Estimates, from a fitted model

# ML-estimated lattice constant c [ångströms]; ML-estimated bulk modulus [gigapascals]; ML-estimated total thermal conductivity [W/mK]
tetragonal FeGdSbO (space group P4/nmm) | 8.73, 77, 3.0
hexagonal AlCuBa (space group P-62m) | 6.72, 41.7, 9
hexagonal SrTe3 (space group P6_3/mmc) | 5.51, 29.2, 3.8
hexagonal SnBiZr2 (space group P6_3/mmc) | 10.39, 96, 10
tetragonal Y2CsP2 (space group I4/mmm) | 17.57, 37.4, 6.2
In2S (space group P-3m1) | 9.65, 35.4, 4.2
Hf2Ru3Sb1.4Bi0.6 (space group R3m) | 13.32, 169, 4.4
TbAgBi (space group P63mc) | 7.06, 63, 1.3
hexagonal Nb2As0.4S0.6B (space group P6_3/mmc) | 12.21, 199, 26
EuZnAgAs2 (space group P-3m1) | 8.83, 56, 1.7
Mn2.5802Ni0.0798B2Rh5 (space group P4/mbm) | 3.151, 212, 14
LaCo4Ge (space group P6/mmm) | 4.738, 121, 11
tetragonal MnLiAsO (space group P4/nmm) | 10.35, 60, 3.7
hexagonal GaSmAs2 (space group P6/mmm) | 6.34, 81, 5.4
tetragonal La4Si2Se3O7 (space group I4_1/amd) | 11.23, 102, 3.1
hexagonal MoRuW (space group P6_3/mmc) | 7.88, 298, 21